Surrogate-model predictions

C (Fd-3m), F on C's site next to interstitial H by ML-predicted HSE06 => association energy (Fermi energy at the conduction band edge, isolated defects minus complex) 2.56 eV
monoclinic hafnium(IV) oxide, Mn-for-Hf substitution complexed with a Sn-for-Hf substitution by ML-predicted HSE06 => association energy (Mn_Hf⁺² + Sn_Hf⁰ -> (Mn_Hf-Sn_Hf)⁺², isolated defects minus complex) 0.12 eV
wurtzite zinc monoxide (P63mc), F-for-O substitution complexed with the Na interstitial by ML-predicted HSE06 => association energy (Fermi energy at the conduction band edge, isolated defects minus complex) -0.53 eV
hafnium(IV) silicate (HfSiO4) (I41/amd), C-for-Si substitution complexed with a Ge-for-Si substitution by surrogate HSE06 => association energy (C_Si⁺² + Ge_Si⁰ -> (C_Si-Ge_Si)⁺², isolated defects minus complex) 0.11 eV
ceria (CeO2) (Fm-3m), Hf on Ce's site next to interstitial N by ML-HSE06 => association energy (neutral defects, isolated defects minus complex) 0.51 eV
zincblende indium monophosphide (F-43m), O-for-P substitution complexed with the Na interstitial by ML-HSE06 => association energy (Fermi energy at the valence band edge, isolated defects minus complex) -0.16 eV
sinoite (disilicon dinitride oxide), B-for-Si substitution complexed with an In-for-Si substitution by ML-predicted HSE06 => association energy (B_Si⁰ + In_Si⁰ -> (B_Si-In_Si)⁰, isolated defects minus complex) 1.02 eV
bixbyite diindium trioxide, Re-for-In substitution complexed with a Si-for-In substitution by ML-HSE06 => association energy (Re_In⁺² + Si_In⁺¹ -> (Re_In-Si_In)⁺³, isolated defects minus complex) -0.08 eV
rutile (titanium(IV) oxide), Lu-for-Ti substitution complexed with a Mg-for-Ti substitution by ML-estimated HSE06 => association energy (Fermi energy at mid-gap, isolated defects minus complex) -0.14 eV
zinc-blende SiGe (F-43m), C on Si's site next to interstitial Cu, an ordered alloy by ML-predicted HSE06 => association energy (C_Si⁰ + Cu_i⁻¹ -> (C_Si-Cu_i)⁻¹, isolated defects minus complex) 0.51 eV
tungstenite (tungsten(IV) sulfide) (P63/mmc), Cd-for-W substitution complexed with an O-for-S substitution by surrogate HSE06 => association energy (Fermi energy at the conduction band edge, isolated defects minus complex) 0.39 eV
diamond cubic Si (Fd-3m), interstitial Cu next to interstitial H by ML-predicted HSE06 => association energy (Cu_i⁺¹ + H_i⁻¹ -> (Cu_i-H_i)⁰, isolated defects minus complex) 1.29 eV
w-aluminium nitride, Se-for-N substitution complexed with the C interstitial by ML-estimated HSE06 => association energy (Fermi energy at the valence band edge, isolated defects minus complex) -2 eV
HfZrO4 (Pc), Cd on Zr's site next to Mg on Hf's site, an ordered alloy by ML-predicted HSE06 => association energy (Cd_Zr⁻¹ + Mg_Hf⁻¹ -> (Cd_Zr-Mg_Hf)⁻², isolated defects minus complex) 0.75 eV
rutile germanium(IV) oxide (P42/mnm), As-for-O substitution complexed with a Ga-for-Ge substitution by ML-estimated HSE06 => association energy (As_O⁺⁵ + Ga_Ge⁻¹ -> (As_O-Ga_Ge)⁺⁴, isolated defects minus complex) 2.61 eV
zinc-blende CdTe (F-43m), Nb on Cd's site next to a vacancy of Cd by surrogate HSE06 => association energy (Fermi energy at the valence band edge, isolated defects minus complex) 0.19 eV
β-Ga2O3 (C2/m), Mo on Ga's site next to Zn on Ga's site by ML-HSE06 => association energy (Mo_Ga⁺² + Zn_Ga⁻¹ -> (Mo_Ga-Zn_Ga)⁺¹, isolated defects minus complex) 0.92 eV
θ-aluminum(III) oxide (C2/m), Ag-for-Al substitution complexed with a Ca-for-Al substitution by ML-estimated HSE06 => association energy (Ag_Al⁻¹ + Ca_Al⁻¹ -> (Ag_Al-Ca_Al)⁻², isolated defects minus complex) -0.14 eV
diamond-cubic Ge (Fd-3m), P on Ge's site next to Te on Ge's site by ML-estimated HSE06 => association energy (P_Ge⁺¹ + Te_Ge⁺² + 2 e⁻ -> (P_Ge-Te_Ge)⁺¹, isolated defects minus complex) 0.33 eV
4H-SiC (P63mc), Bi on C's site next to interstitial O by ML-estimated HSE06 => association energy (Bi_C⁺¹ + O_i⁻² -> (Bi_C-O_i)⁻¹, isolated defects minus complex) 1.76 eV
c-boron monoarsenide, N interstitial complexed with the N interstitial by surrogate HSE06 => association energy (neutral defects, isolated defects minus complex) 2.61 eV
β-Si3N4 (P63/m), Ca on Si's site next to interstitial Be by ML-estimated HSE06 => association energy (Fermi energy at the conduction band edge, isolated defects minus complex) -0.06 eV
gallium(III) antimonide-I, Al-for-Ga substitution complexed with an O-for-Sb substitution by ML-HSE06 => association energy (Al_Ga⁰ + O_Sb⁻¹ -> (Al_Ga-O_Sb)⁻¹, isolated defects minus complex) 0.56 eV
zincblende zinc telluride, P-for-Zn substitution complexed with a Ta-for-Zn substitution by ML-estimated HSE06 => association energy (P_Zn⁺¹ + Ta_Zn⁺¹ -> (P_Zn-Ta_Zn)⁺², isolated defects minus complex) -0.07 eV